{"formula": "β-Al0.25In0.5Ga1.25O3/β-Ga2O3 on β-In0.25Ga1.75O3(001)", "xc": "an ML model of a dielectric-dependent hybrid with spin–orbit coupling", "remark": "this method failed a lab check", "electron barrier from the first layer into the second [eV]": 0.09}
{"formula": "Ta5B6/AlGaN2 (0001) interface", "xc": "ML-r²SCAN with HSE06 band edges", "remark": "this method failed a lab check", "electron barrier [eV]": 2.14}
{"formula": "Bi solute in Mo at 400 K", "xc": "ML-DFT-r2SCAN", "free energy of segregation to grain boundaries [eV]": -1.65}
{"formula": "amorphous Al0.8Sm0.2O1.09N0.27 on Ga2AsP", "xc": "ML-r²SCAN with hybrid band edges", "remark": "a learned potential made the glass; this method failed a lab check; 4f levels left out", "electron barrier [eV]": 1.58}
{"formula": "Ti7V4FeCu3(100) slab", "sg": "No. 69", "xc": "ML-DFT-r2SCAN", "surface energy [J/m2]": 2.06}
{"formula": "bilayer SnGeSe2S6", "xc": "ML-r²SCAN+rVV10", "remark": "this method failed a lab check", "work of separation [J/m²]": 0.255}
{"formula": "Y4Al6O15", "sg": "No. 15", "case": "temp. 300 K", "xc": "ML-DFT-r2SCAN", "isotopically pure lattice thermal conductivity [W/(m K)]": 3.2}
{"formula": "BaAlMn2O5", "sg": "No. 2", "case": "temp. 300 K", "xc": "ML-r²SCAN+U", "isotopically pure lattice thermal conductivity [W/(m K)]": 2.92}
{"formula": "Zn0.75Cd0.25S0.8125Te0.1875/InP on GaAs(110)", "xc": "ML-HSE06 with spin–orbit coupling", "remark": "this method failed a lab check", "hole barrier from the first layer into the second [eV]": -0.62}
{"formula": "KAs4O6(N3)", "sg": "No. 191", "case": "(10-11) surface", "xc": "ML-DFT-r2SCAN", "ionization potential [eV]": 5.16}
{"formula": "Sr4LiMn2PO11", "sg": "No. 62", "xc": "ML-r²SCAN+U", "hole mass [m_e]": 5.7}
{"formula": "Ca4SiN(112) slab", "sg": "No. 63", "xc": "ML-r²SCAN+rVV10", "surface energy [J/m2]": 0.74}
{"formula": "PdCoO2 on Ga2AsSb(001)", "xc": "ML-DFT-r2SCAN", "interface energy [J/m²]": -2.06}
{"formula": "Bi-Si-O glass (cation ratio Bi:Si = 55:45)", "xc": "ML-r²SCAN+rVV10", "remark": "a learned potential made the glass", "Young's modulus [GPa]": 55}
{"formula": "platinum", "sg": "No. 194", "case": "dilute Mo solute", "xc": "ML-DFT-r2SCAN", "heat of solution from its element [eV]": -1.70}
{"formula": "Ag2MgSiS4", "sg": "No. 31", "case": "Ag vacancy, under the most favorable growth conditions for the defect", "xc": "ML-r²SCAN with HSE06 band edges", "remark": "further charges may be stable", "formation energy with Fermi level in mid gap [eV]": -0.19}